Estimates, from a fitted model

Columns: ML-estimated longitudinal sound velocity [km/s]; ML-estimated bulk modulus [gigapascals]; ML-estimated Debye temperature [K]
IrC = 5.6, 311, 356
TmBr$_{3}$ = 2.5, 17.3, 139
rhombohedral TaZr$_{3}$C$_{4}$ (space group #166) = 7.7, 244, 670
Tm$_{2}$MgSi$_{2}$ = 5.3, 85, 381
CaH$_{4}$SeO$_{6}$ = 4.8, 40.0, 357
V$_{2}$GaC = 7.1, 191, 592
InSnTe$_{3}$ = 2.7, 29.2, 150
ZrSmMo = 3.8, 78, 197